Rough figures, taken from calculations and perturbed at random.

For the work of separation of Co(0001) on ScPO4(100) (zircon structure) (remark: this method failed a lab check: a work of adhesion's change between two substrates), approximate r2SCAN+rVV10 yields about 0.9 J/m².
When the Au(111)/Nb<sub>2</sub>O<sub>5</sub>(110) (B-type pentoxide structure) interface (remark: this method failed a lab check: a work of adhesion's change between two substrates) is treated with approximate r2SCAN+rVV10, the work of separation is 0.99 J/m².
Within approximate r2SCAN+rVV10, the work of separation for cubic RuAl(110) grown on half-Heusler LiAlSi(110) (remark: this method failed a lab check: work of separation) comes to 3.69 J/m².
Question: For P63/mmc MnBi(10-10) on Fm-3m LaP(100) (remark: this method failed a lab check: work of separation), what is the work of separation in approximate r2SCAN+rVV10? Answer: about 0.93 J/m².
In the approximate r2SCAN+rVV10 description of the Al<sub>3</sub>Sc(111)/KBr(001) (rock salt structure) interface (remark: this method failed a lab check: a work of adhesion's change between two substrates), the work of separation is 0.6 J/m².
